Rough figures, taken from calculations and perturbed at random

formula, space group, case, method, remark, result
wurtzite GaN, P6₃mc, (Fᵢ–Mg_Ga) defect complex, approximate hybrid DFT (HSE06), Mg_Ga–F_i can rearrange into a lower defect; F_i can rearrange into a lower defect, E_b (positive if bound) for Mg_Ga′ + Fᵢ′ ⇌ (Mg_Ga-Fᵢ)′′ -0.07 eV
monoclinic HfO₂, -, (Sn_Hf–Mg_Hf) defect complex, approximate hybrid DFT (HSE06), -, E_b (positive if bound) for Mg_Hf′′ + Sn_Hf× ⇌ (Mg_Hf-Sn_Hf)′′ -0.33 eV